crystal	symmetry	method	remark	predicted least direct gap with spin-orbit coupling [eV]
PbY2Si2S8	Cc	ML-DFT-HSE06	-	3.2
Gd2Si4P4O21	P21, no. 4	ML-DFT-HSE06	-	7.0
pyrochlore Tm2Sn2O7	-	ML-DFT-HSE06	4f levels left out	4.5
NaLiB2C2	P-6m2	ML-DFT-r2SCAN	-	1.1
SbSiSe	Pnna, no. 52	ML-r²SCAN+rVV10	-	1.6
ScCuTeSe	P21	ML-r²SCAN+rVV10	-	0.6
ordered CuIn0.5Al0.5S2	I-4, no. 82	ML-GW (G0W0@r²SCAN)	-	1.5
CdGa2GeN4	I-42m	ML-GW (G0W0@r²SCAN)	-	2.5
La2PHTe	I-4m2	ML-DFT-HSE06	-	1.4
Al2HgGe2Te6Se2	P-1, no. 2	ML-DFT-HSE06	-	1.3
C10H22Cl4N2Pt	C2, no. 5	ML-r²SCAN+rVV10	-	2.6
Ba(HF2)2	Fddd, no. 70	ML-DFT-HSE06	-	9.1
SiTiSe4	P2/c	ML-GW (G0W0@r²SCAN)	-	1.1
Al3As5Se3S3	P21/c	ML-DFT-HSE06	-	1.9
K2Ag2HfSe4	Pmm2	ML-DFT-HSE06	-	2.6
KAtF4	I4/mcm, no. 140	ML-DFT-HSE06	-	4.2